Estimated by a model fitted to DFT

estimated r²SCAN+rVV10 gives P42/mnm Bi2MgO6 (110) on a Cmc21 Sr2Nb2O7 (010) substrate an ideal work of separation (W_sep) of 0.77 J m-2.
estimated r²SCAN+rVV10 predicts that Fm-3m Cu (111) on a P63/mmc WB2 (0001) substrate has an ideal work of separation (W_sep) of 4.19 J m-2.
estimated r²SCAN+rVV10 predicts that Pm-3m NdHg(110) on Pm-3n V3Si(110) has an ideal work of separation (W_sep) of 3.04 J m-2.
estimated r²SCAN+rVV10 gives Pm-3m Ti3AlC (100) on a P6222 NbGe2 (10-10) substrate an ideal work of separation (W_sep) of 3.09 J m-2.
estimated r²SCAN+rVV10 gives P63/mmc Ti3SiC2 (0001) on a Pm-3m HoHg (100) substrate an ideal work of separation (W_sep) of 3.59 J m-2.
estimated r²SCAN+rVV10 predicts that P3112 V6C5(0001) on Fddd TiGe2(010) has an ideal work of separation (W_sep) of 4 J m-2.
estimated r²SCAN+rVV10 predicts that P-6m2 TaN (11-20) on a C2/m Hf2Te (001) substrate has an ideal work of separation (W_sep) of 2.22 J m-2.
estimated r²SCAN+rVV10 gives Pm-3m PbTiO3 (100) on a P-3m1 Sm2O2Se (01-11) substrate an ideal work of separation (W_sep) of 1.43 J m-2.
estimated r²SCAN+rVV10 predicts that Fm-3m Au(100) on Fd-3m LuIr2(100) has an ideal work of separation (W_sep) of 3.47 J m-2.
estimated r²SCAN+rVV10 gives R-3m KNdTe2(10-14) on Pm-3m Na3OCl(110) an ideal work of separation (W_sep) of 0.77 J m-2.
estimated r²SCAN+rVV10 predicts that Fm-3m LaTe(100) on P3121 GeO2(01-11) (remark: this method failed a lab check: work of separation) has an ideal work of separation (W_sep) of 3.19 J m-2.
estimated r²SCAN+rVV10 gives P6422 TaSi2 (10-10) on an I4/m Ta4N5 (001) substrate an ideal work of separation (W_sep) of 2.71 J m-2.
estimated r²SCAN+rVV10 predicts that I4/mcm Zr2Ni (101) on a P6/mmm TaB2 (10-11) substrate has an ideal work of separation (W_sep) of 3.97 J m-2.
estimated r²SCAN+rVV10 predicts that P42/mnm MoO2 (100) on a Fm-3m ScB12 (110) substrate has an ideal work of separation (W_sep) of 2.65 J m-2.
estimated r²SCAN+rVV10 gives the Ca (111)–KCl (110) interface (remark: this method failed a lab check: a work of adhesion's change between two substrates) a separation work of 0.47 J m-2.
estimated r²SCAN+rVV10 predicts that CuZn(110) on B-ended MgB2(10−14) (aluminium diboride structure) (remark: this method has passed no lab check, and failed one on pairs that react) has a separation work of 2.1 J m-2.